{"formula": "Cs2Mg5Te3S4", "sg": "I4/mmm", "case": "pair of S_Te and Te_S antisite defects, charge: 0", "xc": "ML-r2SCAN", "energy required to interchange two atoms on nearby lattice sites [eV]": 0.06}
{"formula": "Ba6Y23", "sg": "Fm-3m", "case": "pair of Ba_Y and Y_Ba antisite defects, charge: 0", "xc": "ML-r2SCAN", "energy required to interchange two atoms on nearby lattice sites [eV]": 0.23}
{"formula": "SmNbO4", "sg": "C2/m", "case": "pair of Sm_Nb and Nb_Sm antisite defects, charge: 0", "xc": "ML-r2SCAN+U", "energy required to interchange two atoms on nearby lattice sites [eV]": 2.83}
{"formula": "Ca2Sn4GePd", "sg": "I-4m2", "case": "Ge and Sn on each other's sites, charge: 0", "xc": "ML-r2SCAN", "energy required to interchange two atoms on nearby lattice sites [eV]": -0.11}
{"formula": "orthorhombic SrRuO3", "case": "pair of Ru_Sr and Sr_Ru antisite defects, charge: 0", "xc": "ML-r2SCAN", "energy required to interchange two atoms on nearby lattice sites [eV]": 4.80}
{"formula": "Ti6Ir5Au2", "sg": "Cmcm", "case": "Au and Ir on each other's sites, charge: 0", "xc": "ML-r2SCAN", "energy required to interchange two atoms on nearby lattice sites [eV]": -0.06}
{"formula": "Ca3La2Si3O12", "sg": "Ia-3d", "case": "Ca and La on each other's sites, charge: 0", "xc": "ML-r2SCAN", "energy required to interchange two atoms on nearby lattice sites [eV]": 0.72}
{"formula": "Ba4Dy2Te2S5", "sg": "P4/mbm", "case": "pair of Ba_Dy and Dy_Ba antisite defects, charge: 0", "xc": "ML-r2SCAN+rVV10", "energy required to interchange two atoms on nearby lattice sites [eV]": 2.00}
{"formula": "LaFeAl2", "sg": "Cmcm", "case": "Fe and Al on each other's sites, charge: 0", "xc": "ML-r2SCAN", "energy required to interchange two atoms on nearby lattice sites [eV]": 0.94}
{"formula": "MgGa12Al6", "sg": "R-3", "case": "pair of Mg_Ga and Ga_Mg antisite defects, charge: 0", "xc": "ML-r2SCAN", "energy required to interchange two atoms on nearby lattice sites [eV]": 0.02}
{"formula": "UCr2Si2", "sg": "I4/mmm", "case": "pair of U_Si and Si_U antisite defects, charge: 0", "xc": "ML-r2SCAN", "energy required to interchange two atoms on nearby lattice sites [eV]": 4.29}
{"formula": "Ti4PtSi7", "sg": "P-1", "case": "pair of Pt_Si and Si_Pt antisite defects, charge: 0", "xc": "ML-r2SCAN", "energy required to interchange two atoms on nearby lattice sites [eV]": 0.92}
{"formula": "PdCu5", "sg": "Amm2", "case": "Pd and Cu on each other's sites, charge: 0", "xc": "ML-r2SCAN", "energy required to interchange two atoms on nearby lattice sites [eV]": 0.09}
{"formula": "Mg2ZnSnSeS3", "sg": "Cm", "case": "Mg and Zn on each other's sites, charge: 0", "xc": "ML-r2SCAN", "energy required to interchange two atoms on nearby lattice sites [eV]": -0.27}
{"formula": "BaRu2As2", "sg": "I4/mmm", "case": "pair of As_Ru and Ru_As antisite defects, charge: 0", "xc": "ML-r2SCAN", "energy required to interchange two atoms on nearby lattice sites [eV]": 4.96}
{"formula": "BaTiC4", "sg": "P-1", "case": "pair of Ba_C and C_Ba antisite defects, charge: 0", "xc": "ML-r2SCAN", "energy required to interchange two atoms on nearby lattice sites [eV]": 6.85}
{"formula": "SrNiSi", "sg": "Amm2", "case": "pair of Ni_Si and Si_Ni antisite defects, charge: 0", "xc": "ML-r2SCAN", "energy required to interchange two atoms on nearby lattice sites [eV]": 1.91}
{"formula": "TlAg2AsS4", "sg": "I-42m", "case": "Tl and Ag on each other's sites, charge: 0", "xc": "ML-r2SCAN", "energy required to interchange two atoms on nearby lattice sites [eV]": 0.60}
{"formula": "Ca6Sb2AsP", "sg": "Fmmm", "case": "pair of Ca_Sb and Sb_Ca antisite defects, charge: 0", "xc": "ML-r2SCAN+rVV10", "energy required to interchange two atoms on nearby lattice sites [eV]": 4.93}
{"formula": "Rh2W9", "sg": "P21/c", "case": "pair of W_Rh and Rh_W antisite defects, charge: 0", "xc": "ML-r2SCAN", "energy required to interchange two atoms on nearby lattice sites [eV]": 0.38}
{"formula": "Sr6MnO8", "sg": "Fm-3m", "case": "pair of Sr_Mn and Mn_Sr antisite defects, charge: 0", "xc": "ML-r2SCAN+U", "energy required to interchange two atoms on nearby lattice sites [eV]": 3.06}
{"formula": "Sr3Zn3Te2O12", "sg": "Ia-3d", "case": "pair of Sr_Zn and Zn_Sr antisite defects, charge: 0", "xc": "ML-r2SCAN", "energy required to interchange two atoms on nearby lattice sites [eV]": 3.35}
{"formula": "cubic Laves phase ScNi2", "case": "pair of Ni_Sc and Sc_Ni antisite defects, charge: 0", "xc": "ML-r2SCAN", "energy required to interchange two atoms on nearby lattice sites [eV]": 1.97}
{"formula": "IrCu3", "sg": "Pmmn", "case": "pair of Ir_Cu and Cu_Ir antisite defects, charge: 0", "xc": "ML-r2SCAN", "energy required to interchange two atoms on nearby lattice sites [eV]": 0.22}
{"formula": "SrLu2O4", "sg": "Pnma", "case": "pair of Sr_Lu and Lu_Sr antisite defects, charge: 0", "xc": "ML-r2SCAN", "energy required to interchange two atoms on nearby lattice sites [eV]": 1.61}
{"formula": "Ra3Fe2O6", "sg": "I4/mmm", "case": "pair of Ra_Fe and Fe_Ra antisite defects, charge: 0", "xc": "ML-r2SCAN", "energy required to interchange two atoms on nearby lattice sites [eV]": 4.16}
{"formula": "Ba6Pd2O", "sg": "C2/c", "case": "pair of Pd_Ba and Ba_Pd antisite defects, charge: 0", "xc": "ML-r2SCAN", "energy required to interchange two atoms on nearby lattice sites [eV]": 2.84}
{"formula": "NiIn4As4S", "sg": "R3m", "case": "pair of In_Ni and Ni_In antisite defects, charge: 0", "xc": "ML-r2SCAN", "energy required to interchange two atoms on nearby lattice sites [eV]": 0.57}
{"formula": "ZrNiIrZn", "sg": "I-4m2", "case": "Zn and Ir on each other's sites, charge: 0", "xc": "ML-r2SCAN", "energy required to interchange two atoms on nearby lattice sites [eV]": 1.12}
{"formula": "MoCu4Pd", "sg": "F-43m", "case": "pair of Pd_Cu and Cu_Pd antisite defects, charge: 0", "xc": "ML-r2SCAN", "energy required to interchange two atoms on nearby lattice sites [eV]": 0.60}
{"formula": "Sr3BRuO6", "sg": "C2/c", "case": "B and Ru on each other's sites, charge: 0", "xc": "ML-r2SCAN+U", "energy required to interchange two atoms on nearby lattice sites [eV]": 2.74}
{"formula": "Mg3Al3TaTi2O14", "sg": "P321", "case": "pair of Al_Ti and Ti_Al antisite defects, charge: 0", "xc": "ML-r2SCAN", "energy required to interchange two atoms on nearby lattice sites [eV]": 0.48}